Surrogate-model predictions

TiB(001)/GaSb(100) junction
functional: estimated r2SCAN+rVV10
remark: this method failed a lab check: work of separation
interfacial work of separation: 2.8 J/m2

TiAlN₂(110) [rock salt (100)]/MnAl(001) junction
functional: estimated r2SCAN+rVV10
interfacial work of separation: 2.28 J/m2

Cr(100)/NbP(101) junction
functional: estimated r2SCAN+rVV10
interfacial work of separation: 3.71 J/m2

P4/mmm TiAl(110) on P-3m1 CaI2(0001)
functional: estimated r2SCAN+rVV10
remark: this method failed a lab check: work of separation
interfacial work of separation: 0.27 J/m2

C2/m Ni3Sn4(001) on P4/nmm ThOS(001)
functional: estimated r2SCAN+rVV10
remark: this method failed a lab check: work of separation
interfacial work of separation: 0.89 J/m2

Cu(100)/MgAg(111) junction
functional: estimated r2SCAN+rVV10
interfacial work of separation: 2.45 J/m2

Sr₄As₂O(001)/Sm₂O₂S(0001) junction
functional: estimated r2SCAN+rVV10
interfacial work of separation: 0.6 J/m2

CuAu(001)/ScNiSb(110) junction
functional: estimated r2SCAN+rVV10
remark: this method failed a lab check: work of separation
interfacial work of separation: 2.51 J/m2

Fd-3m Bi2Ir2O7(111) on P4/nmm LaOF(101)
functional: estimated r2SCAN+rVV10
remark: this method failed a lab check: work of separation
interfacial work of separation: 0.99 J/m2

Ba(110) on HfN(110) (rock salt structure)
functional: estimated r2SCAN+rVV10
remark: this method has passed no lab check, and failed one on pairs that react
interfacial work of separation: 2.14 J/m2

Pm-3m NbRh3(111) on I-42m V3S(101)
functional: estimated r2SCAN+rVV10
interfacial work of separation: 4.12 J/m2

I-42m Ag2ZnSnS4(001) on I-4 Cu2ZnSnS4(001)
functional: estimated r2SCAN+rVV10
interfacial work of separation: 1.17 J/m2

HgPo(100)/BaSnO₃(100) junction
functional: estimated r2SCAN+rVV10
remark: this method failed a lab check: work of separation
interfacial work of separation: 0.67 J/m2

KrF₂(101)/Li₂S(110) junction
functional: estimated r2SCAN+rVV10
interfacial work of separation: 1.22 J/m2

V(110)/AuI(001) junction
functional: estimated r2SCAN+rVV10
remark: this method failed a lab check: work of separation
interfacial work of separation: 1.9 J/m2

HfS₂(0001)/CdAs₂(100) junction
functional: estimated r2SCAN+rVV10
interfacial work of separation: 0.53 J/m2